Surrogate-model predictions

According to estimated r2SCAN+rVV10, a hexagonal Be(10-11)/hexagonal Ti2InN(0001) junction has a W_sep of 4.5 J m-2.

According to estimated r2SCAN+rVV10, a rhombohedral As(0001)/trigonal HfS2(0001) junction (remark: this method failed a lab check: work of separation) has a W_sep of 0.4 J m-2.

According to estimated r2SCAN+rVV10, a fluorite-type NiSi2(110)/orthorhombic perovskite NaMgF3(010) junction (remark: this method failed a lab check: work of separation) has a W_sep of 0.3 J m-2.

At the estimated r2SCAN+rVV10 level, a tetragonal TiAl3(001)/cubic CeO2(111) junction (remark: this method failed a lab check: work of separation) shows a W_sep of 2.2 J m-2.